Task: estimate the ML-r2SCAN meta-GGA result for rhombohedral Ca₃HgSc₃S₈ (space group R3̄m, #166).
Answer: smallest principal value of unscreened ħω_p 1.5 eV

Q: What does ML-r2SCAN+rVV10 shifted to the HSE06 gap give for C10H17BrO3Se (space group P-1)?
A: The Abbe's number is 41.